Approximate values: calculated results with some random noise added.

We report the approximate HSE06 charge-state transition level (+2/0) under the CBM for the (Cl_O + Sc_Zr) complex in m-zirconia as 4.03 eV.
Based on approximate PBE0, the charge-state transition level (-1/-2) referenced to the VBM for the (Li_Be + Va_Be) complex in wurtzite beryllium oxide (remark: Li_Be–v_Be can rearrange into a lower defect) is estimated at about 2.88 eV.
In approximate HSE06, the charge-state transition level (+1/0) referenced to the VBM associated with the (F_O + N_O) complex in cubic scandium oxide is about 2.19 eV.
The approximate r²SCAN (VASP, relaxed) result for the ΔΦ_Bn of Sn substituting for Ge in plane 5 (site 8, 1 Ge and 3 Si neighbors) at the a-Ti₀.₅₀(Si,Ge)0.50/Si₀.₅Ge₀.₅ interface, wide sample 2 is -0.11 eV.
The approximate HSE06 data give the dopant segregation energy (interface minus Si bulk) for C substituting for Ge or Si at the Si₀.₇₅Ge₀.₂₅/Si(001) heterointerface (1.69×10¹⁴ per cm²) (remark: the alloy is an ordered stand-in) as -0.01 eV.
Density functional theory with approximate HSE06 puts the highest transition state energy for dopant hopping for Cl migration by the vacancy mechanism in MoS2 (P63/mmc, bulk 2H, on S's site, paired with a vacancy of S, charge +1) (remark: In r2SCAN, at the highest saddle, a mostly empty level lies below the host's valence edge, so the defect may not quite hold this charge there) at 3.05 eV.
In the approximate r2SCAN description of scandium in nickel at 850 K, the segregation energy at the most favorable site is about -0.99 eV.
